Estimated by a model fitted to DFT

ML-r2SCAN+rVV10 gives a HgPo (110)/HfSiO4 (100) stack (remark: this method failed a lab check: work of separation) an ideal work of separation (W_sep) of 0.6 J m⁻².
ML-r2SCAN+rVV10 predicts that a Nb5Se4 (100)/HfGeO4 (001) stack (remark: this method failed a lab check: work of separation) has an ideal work of separation (W_sep) of 0.6 J m⁻².
ML-r2SCAN+rVV10 gives a DyH2 (111)/K3As (0001) stack (remark: this method failed a lab check: work of separation) an ideal work of separation (W_sep) of 0.4 J m⁻².
ML-r2SCAN+rVV10 gives a RuO2 (100)/SmRh (100) stack an ideal work of separation (W_sep) of 4.5 J m⁻².
ML-r2SCAN+rVV10 gives Pm-3m MgPd(110) on R-3m Bi(0001) an ideal work of separation (W_sep) of 1 J m⁻².
ML-r2SCAN+rVV10 gives a PdGe (111)/TlI (111) stack (remark: this method failed a lab check: work of separation) an ideal work of separation (W_sep) of 0.9 J m⁻².
ML-r2SCAN+rVV10 predicts that a hexagonal C (0001)/TaB (010) stack has an ideal work of separation (W_sep) of 1.7 J m⁻².
ML-r2SCAN+rVV10 gives a Bi2Ru2O7 (111)/RbSmO2 (0001) stack (remark: this method failed a lab check: work of separation) an ideal work of separation (W_sep) of 0.7 J m⁻².